crystal, space group, functional, OH adsorption energy (HSE06+D4) [eV]
monoclinic N2 Ta1 Zr3(20-1), P21/m, an ML model of the study of adsorption in HSE06+D4 (starting from r2SCAN's structures), -2.81